All values below are estimates from a machine-learned model of what the named method would give, not calculations or measurements. Some random noise has been added.

For the Zr2Si (relaxed from COD 2310931)/Ge(111) interface with Ti at an interstitial site (remark: an idealized interface), the ML-predicted r2SCAN meta-GGA interface segregation energy (referenced to the dopant inside the semiconductor, negative if the best interface site attracts it) is -2.97 eV.
In ML-predicted r2SCAN meta-GGA, the segregation energy (final minus initial energy as the dopant leaves the semiconductor interior for the best interface site) associated with a single O interstitial sitting between the LaGe film and the SiGe(110) surface (remark: an idealized interface) is about -3.6 eV.
The value we adopt for the ML-predicted r2SCAN meta-GGA dopant segregation energy (positive if the dopant prefers the semiconductor interior to every interface site) of the Zn interstitial at the interface of Lu0.8Ti0.2O1.6 on Si(001) (remark: an idealized interface; a learned potential made the glass) is -1.1 eV.
Estimated segregation energy (minimum dopant energy over interface sites minus its energy within the semiconductor) for Be occupying one Ge site in the interfacial region of PtGe2/Ge(111) (remark: an idealized interface) (ML-predicted r2SCAN meta-GGA): -0.52 eV.
Evaluating the interface segregation energy for a single B interstitial at an interface site in the Al2Mg2O5/Si(001) stack (remark: an idealized interface; a learned potential made the glass) with ML-predicted r2SCAN meta-GGA gives about -1.1 eV.
The ML-predicted r2SCAN meta-GGA result for the segregation energy per dopant atom of one Zr atom in an interstitial position placed at the ScTaO4-on-SiGe(001) interface (remark: an idealized interface; a learned potential made the glass) is about -5.0 eV.
The ML-predicted r2SCAN meta-GGA value of the best-site segregation energy for the vanadium interstitial sitting between the HfO1.22N0.52 film and the SiGe(001) surface (remark: an idealized interface; a learned potential made the glass) is -1.9 eV.
Here the interface segregation energy for interstitial Hf at the Si(001) face beneath a layer of Ga0.9Al0.1O1.5 (remark: an idealized interface; a learned potential made the glass) is given by ML-predicted r2SCAN meta-GGA as -3.1 eV.
The ML-predicted r2SCAN meta-GGA prediction for the minimum segregation energy (interface minus semiconductor interior, at the most favourable site) of As on the Si sublattice sitting between the Rh film and the SiGe(001) surface (remark: an idealized interface) is -0.9 eV.
ML-predicted r2SCAN meta-GGA segregation energy (final minus initial energy as the dopant leaves the semiconductor interior for the best interface site) for interstitial Ni located at the Si(111)/Sn (white tin) boundary (remark: an idealized interface): about -0.9 eV.
The segregation energy (minimum dopant energy over interface sites minus its energy within the semiconductor) obtained with ML-predicted r2SCAN meta-GGA for a substitutional Be atom at an interface site in the Y2O3/Si(001) stack (remark: an idealized interface; a learned potential made the glass) is about -0.76 eV.
